Surrogate-model predictions for possibly hypothetical materials (not calculations):

Crystal; Space group; Method; Bulk modulus [GPa]
Ta2Mn2Co2Ge5; Ibam; ML-r2SCAN; 142
tetragonal LaY7Pd40Sn8; #139; ML-r2SCAN; 138
rhombohedral Ca2Ir3Ni; #166; ML-r2SCAN; 162
orthorhombic LaZn; #63; ML-r2SCAN; 43.3
tetragonal TiIr4Sn6; #121; ML-r2SCAN; 143
hexagonal Ca5NiAl5; #187; ML-r2SCAN; 45.5
Mg8TeP4Se3; Cmmm; ML-r2SCAN; 63
BaSrCeZrO6; P-1; ML-r2SCAN; 139
cubic Pt3Sb; #221; ML-r2SCAN; 197
MnV6Ga3FeRh; P-62m; ML-PBEsol; 201
rhombohedral Cs4LaNd3S8; #166; ML-r²SCAN+rVV10; 43.9
hexagonal Ta2MoS6; #193; ML-r2SCAN; 42.0